Estimates for ideal, clean interfaces

| compound | theory | remark | work of separation W_sep [J/m^2] |
|---|---|---|---|
| Pm-3m HfRu(100) on P-3m1 Er2O2Se(0001) | ML-predicted r2SCAN+rVV10 | this method failed a lab check: work of separation | 2.6 |
| PtAl(110) (P2_13) deposited on ZnAs(100) (Pbca) | ML-predicted r2SCAN+rVV10 | this method failed a lab check: work of separation | 1.8 |